Estimated by a model fitted to DFT

## baddeleyite-type HfO2, V_O-N_i pair
surrogate HSE06 results
remark: shallow levels aren't counted
transition level above valence band (+5/+4): 0.64 eV